ML-r²SCAN+U gives Ca3CuO4 (space group Pm-3m) a d(log moment)/d(log volume) of 0.21.

ML-DFT (r2SCAN) gives Co2CaW (space group Fm-3m) a d(log moment)/d(log volume) of 1.59.

ML-DFT (r2SCAN) predicts that CeNiSi2 (space group P-1, triclinic) has a d(log moment)/d(log volume) of 2.51.

ML-r²SCAN+rVV10 predicts that Li12H8MnN4S2 (space group C2/c, monoclinic) has a d(log moment)/d(log volume) of 0.10.

ML-r²SCAN+U gives ZrTl2ReF10 (space group Pbcn) a d(log moment)/d(log volume) of -0.04.

ML-r²SCAN+rVV10 gives Hf2VS6 (space group P-1, triclinic) a d(log moment)/d(log volume) of 0.25.

ML-r²SCAN+rVV10 gives Ce2AgBr8 (space group P-1) a d(log moment)/d(log volume) of 0.09.

ML-r²SCAN+U gives Zn3Co2O7 (space group Cmc21, orthorhombic) a d(log moment)/d(log volume) of 1.52.

ML-r²SCAN+rVV10 predicts that Pr2MnPd3Ge4 (space group P-43m) (remark: 4f moments left out) has a d(log moment)/d(log volume) of 0.47.

ML-r²SCAN+U gives Co(SO4)2 (space group Pc) a d(log moment)/d(log volume) of 0.09.

ML-DFT (r2SCAN) predicts that Y3Sc4Mn8Pt6C7 (space group Pmma, orthorhombic) has a d(log moment)/d(log volume) of 1.14.

ML-DFT (r2SCAN) gives Sr2Ru4GeP3 (space group Amm2, orthorhombic) a d(log moment)/d(log volume) of 1.96.

ML-DFT (r2SCAN) gives MgVRh2 (space group Fm-3m, cubic) a d(log moment)/d(log volume) of 2.61.

ML-DFT (r2SCAN) gives La2Gd2WSeO12 (space group P1, triclinic) a d(log moment)/d(log volume) of 0.01.

ML-DFT (r2SCAN) gives MnMo2 (space group P63/mmc) a d(log moment)/d(log volume) of 2.08.